| compound | symmetry | system | theory | remark | result |
|---|---|---|---|---|---|
| tin disulfide | No. 227 | Al_Sn | an ML model of the study of a defect (r²SCAN+rVV10, against HSE06's band edges, with one trapped carrier's self-interaction removed) | further charges may be stable | defect's formation energy in mid-gap, under the growth that favours it 0.86 eV |
| Ca3BN3 | No. 123 | W_Ca, growth conditions giving the lowest defect formation energy | ML-r²SCAN with HSE06 band edges | further charges may be stable | formation energy with Fermi level in mid gap 2.78 eV |